Approximate values from a learned model for known or invented materials (not calculations).

formula	space group	case	theory	remark	result
InGaAs (In content 43.75%)/CdSSe (Se content 56.25%) heterojunction on a (110) Ge substrate	-	-	ML-HSE06 + spin-orbit coupling	this method failed a lab check	conduction-band offset (CdS0.4375Se0.5625 minus In0.4375Ga0.5625As) -0.2 eV
La2Tm3Fe2 intermetallic	C2/c	(20-1) surface plane	ML-DFT (r2SCAN)	-	electron work function 2.8 eV
Hf2ZnAl intermetallic	Amm2	(102) surface plane	ML-RPBE	-	S adsorption energy (RPBE) -2.9 eV
InRh3O6 (indium rhodium oxide)	Cmcm	-	ML-DFT (r2SCAN)	-	direction-averaged phonon thermal conductivity of the isotopically pure crystal at 300 K from the Boltzmann transport equation with r2SCAN 25 W/m-K
bilayer Bi4Te3S3	-	-	ML-r2SCAN+rVV10	this method failed a lab check	work of adhesion 0.28 J/m^2
AlPSb (Sb content 18.75%)/AlGaAs (Al content 75%) heterojunction on a (001) GaAs substrate	-	-	ML-HSE06 + spin-orbit coupling	this method failed a lab check	conduction-band offset (Al0.75Ga0.25As minus AlP0.8125Sb0.1875) 0.5 eV
Al4BiSb3 (aluminum bismuth antimonide)	I-42m	hydrogen in an interstitial position	an ML model of the study of a defect (r2SCAN, against HSE06's band edges)	further charges may be stable	defect formation enthalpy at mid-gap EF under the growth conditions most favourable to the defect 1.5 eV
ZnBi2Nb2O9 (zinc bismuth niobium oxide)	Cmc2_1	niobium vacancy	ML-DD-RSH-CAM	further charges may be stable	(0/-) charge transition level above the VBM 1.9 eV
La2Pt3AuAl4 intermetallic	P-4m2	-	ML-DFT (r2SCAN)	-	plasma frequency 4.2 eV
BiTa3O6 (bismuth tantalum oxide)	C2/m	-	ML-DFT (r2SCAN)	-	shear elastic modulus 63 GPa
Zr5BiP2 (zirconium bismuth phosphide)	I4/mcm	(001) surface plane	ML-DFT (r2SCAN)	-	electron work function 4.0 eV
AlSbTe	Pnma	tellurium vacancy	ML-hybrid DFT (HSE06)	further charges may be stable	(0/-) charge transition level above the VBM 1.0 eV
AgZnAlF6 (silver zinc aluminum fluoride)	P-31c	palladium-for-silver substitution, in the growth that favours it most	ML-r2SCAN with HSE06 band edges	further charges may be stable	formation energy for EF in the middle of the band gap 1.6 eV
Sr2Ti2Y2OF2	I4/mmm	-	ML-DFT (r2SCAN)	-	bulk modulus B 66 GPa
SrHf0.5Sn0.5O3/BiYO3 heterojunction on a (001) Ba0.5Pb0.5SnO3 substrate	-	-	an ML model of a dielectric-dependent hybrid + spin-orbit coupling	this method failed a lab check	valence-band offset (SrHf0.5Sn0.5O3 minus BiYO3) -1.6 eV
Ba2Si5N8	Pmn2_1	temperature: 300	ML-DFT (r2SCAN)	-	direction-averaged phonon thermal conductivity of the isotopically pure crystal at 300 K from the Boltzmann transport equation with r2SCAN 11 W/m-K
RbNbTe2	P-6m2	at 300 K	ML-r2SCAN+rVV10	-	kL (no isotope scattering) 4 W/m-K
Fe(110) on WSi2(001) (molybdenum disilicide structure)	-	-	ML-r2SCAN+rVV10	this method failed a lab check	interfacial work of separation 4.3 J/m^2
CoMnCuGe2	Pmma	-	ML-DFT (r2SCAN)	-	shear elastic modulus 75 GPa
InGaAs (In content 25%)/InAsP (P content 87.5%) heterojunction on a (001) GaAs substrate	-	-	ML-HSE06 + spin-orbit coupling	this method failed a lab check	conduction-band offset (InAs0.125P0.875 minus In0.25Ga0.75As) 0.0 eV
BaIn4Ni2Ir2Rh	P3m1	-	ML-DFT (r2SCAN)	-	ΔHf -0.3 eV per atom
Ca6Mg2PbSe11 (calcium magnesium lead selenide)	P31m	-	ML-DFT (r2SCAN)	-	high-frequency dielectric constant ε∞ (r2SCAN) 7.5
Sb2O(TeO3)2	Imm2	(100) surface plane	ML-r2SCAN+rVV10	-	ionization energy 5.7 eV
HfPd/Al2O3 stack	-	-	ML-DFT (r2SCAN)	a learned potential made the glass; this method failed a lab check	effective work function 3.9 eV
CuPd(110) on Al2O3(0001) (corundum structure)	-	-	ML-r2SCAN+rVV10 with HSE06 band edges	-	Schottky barrier Φn 5.5 eV
CoTi5N6 (cobalt titanium nitride)	C2/m	(100) surface plane	ML-DFT (r2SCAN)	-	electron work function 3.2 eV
Sc4GaFeO9 (scandium gallium iron oxide)	P312	(0001) surface plane, from the bulk band edges	ML-DFT (r2SCAN)	-	ionization energy 6.4 eV
amorphous Ga2Ge2O7 on 4H-SiC	-	-	ML-r2SCAN with hybrid band edges	a learned potential made the glass; this method failed a lab check	electron injection barrier -0.5 eV
R-3m PtTe (0001)/Fm-3m Cs2PtCl6 (100) interface	-	-	ML-r2SCAN+rVV10 with HSE06 band edges	this method failed a lab check	Schottky barrier Φn 1.5 eV
VSc/Al2O3 stack	-	-	ML-DFT (r2SCAN)	a learned potential made the glass; this method failed a lab check	effective work function 3.4 eV
amorphous Zr35Sn13Sb18Se34	-	-	ML-r2SCAN+rVV10	a learned potential made the glass	density 6.0 g/cm³
TiB/4H-SiC (000-1) stack	-	-	ML-DFT (r2SCAN)	-	interface energy 1.7 J/m^2